## Lu<sub>2</sub>BiO<sub>2</sub> in #53
ML-r2SCAN meta-GGA results
remark: without LO-TO splitting
highest zone-center phonon frequency: 577 cm⁻¹